Approximate values: calculated results with some random noise added.

For a system consisting of C on Ge's site next to C on Ge's site in diamond-cubic Ge (Fd-3m), the approximate r²SCAN (0/1−) defect level above the top of the valence band is about -0.25 eV.
The approximate r²SCAN value of the energy to transfer the dopant from the Si0.5Ge0.5 interior to the interface for Se substituting for Ge or Si at the Si0.5Ge0.5/Si(001) heterointerface (at a coverage of 0.84 × 10¹⁴ atoms cm⁻²) (remark: the alloy is an ordered stand-in) is -0.03 eV.
The approximate HSE06 binding energy (Al_In⁰ + Ga_In⁰ ⇌ (Al_In-Ga_In)⁰, positive = bound) for the complex formed by aluminum on the indium site and gallium on the indium site in bixbyite In2O3 is -0.45 eV.
We report the approximate HSE06 metastable (0/1−) defect level above the top of the valence band for fluorine on the tellurium site in sphalerite-type CdTe as 1.0 eV.
Here the GB segregation energy E_seg per defect for a (31-40) grain boundary in Ru, second form, with C for its roomy atom is given by approximate r²SCAN as about 0.32 eV.
Using approximate r²SCAN, we find that the energy at the substitutional site in the third Si atomic layer relative to the main interface site for Ga substituting for Ge or Si at the Si0.75Ge0.25/Si(001) heterointerface (at a coverage of 1.69 × 10¹⁴ atoms cm⁻²) (remark: the alloy is an ordered stand-in) is 0.09 eV.
Applied to Ca3BiN(100) covered by LiOH(001), approximate r²SCAN+rVV10 with HSE06 band edges gives the conduction band offset Ec(LiOH) − Ec(Ca3BiN) as about 0.4 eV.
Evaluating the conduction band offset Ec(Al0.25Ga0.75N) − Ec(GaN) for the Al0.25Ga0.75N/GaN(0001) interface with approximate HSE06 gives 0.3 eV.
In the case of N on O's site next to interstitial H in θ-Al2O3 (C2/m), the metastable (1+/0) defect level above the top of the valence band from approximate r²SCAN is about -0.11 eV.
What does approximate r²SCAN+rVV10 with HSE06 band edges give for the valence band offset Ev(In2Se3-oct) − Ev(PbBi2Te4) of a vertical PbBi2Te4/In2Se3-oct heterostructure of monolayers (remark: this method failed a lab check: barrier for holes)? about -0.85 eV.
Property: GB segregation energy E_seg per defect; system: Cu Σ11(113) with O_i at GB site 1; approximate LDA (Quantum ESPRESSO, on a learned potential's structure, mesh ang: 48) value: about -0.47 eV.
For the GB segregation energy E_seg per defect for the O-decorated (11-21) grain boundary of Ru (interstitial site no. 1), the approximate r²SCAN value is -0.8 eV.
The approximate HSE06 number for the ΔE_seg (bulk Si → interface) of S substituting for Ge or Si at the Si0.5Ge0.5/Si(111) heterointerface (at a coverage of 1.95 × 10¹⁴ atoms cm⁻²) (remark: the alloy is an ordered stand-in) is -0.13 eV.
The value we adopt for the approximate r²SCAN energy to transfer the dopant from the Si0.75Ge0.25 interior to the interface of Te substituting for Ge or Si at the Si0.75Ge0.25/Si(110) heterointerface (at a coverage of 1.19 × 10¹⁴ atoms cm⁻²) (remark: the alloy is an ordered stand-in) is about 0.0 eV.
With the approximate r²SCAN+rVV10 with HSE06 band edges functional, the conduction band offset Ec(InSe) − Ec(SnS) for InSe on SnS works out to -1.4 eV.
